A fitted model's guesses for possibly hypothetical materials (not simulated directly):

| Compound | Symmetry | Case | Functional | Remark | Result |
|---|---|---|---|---|---|
| Rh(001) on C(110) (diamond structure) | - | - | ML-r²SCAN+rVV10 with HSE06 band edges | - | Schottky barrier to the conduction band 4.10 eV |
| Sr2RaP2 | P-3m1, trigonal | phosphorus-on-strontium antisite (PSr) | ML-r²SCAN+rVV10 with HSE06 band edges | further charges may be stable | ε(1+/0) − Ev 1.13 eV |
| Au18Rh2Fe6N | I4/mmm, tetragonal | - | ML-DFT-r2SCAN | - | shear modulus of elasticity 30.5 GPa |
| InGaP2(112) [zincblende (110)] on strontium disulfide (112), coincidence cell 4 | - | - | ML-r²SCAN+rVV10 | this method failed a lab check | ideal work of separation 0.91 J m⁻² |